Estimates, from a fitted model

# ML-estimated Debye temperature [K]; ML-estimated volume per atom [Å³/atom]
Y5PbSn3: 240, 27.6
CdCoNiV: 320, 13.41
AuP<sub>4</sub>Rb<sub>3</sub>: 170, 30.2
Nd<sub>1.98</sub>Ho<sub>0.02</sub>O<sub>3</sub>: 360, 16.04
TmZnSi: 350, 19.04
Be<sub>1.7</sub>Co<sub>0.3</sub>SiO<sub>4</sub>: 840, 9.25
ScTa2: 210, 20.1
Br<sub>6</sub>HSbSr: 140, 30.3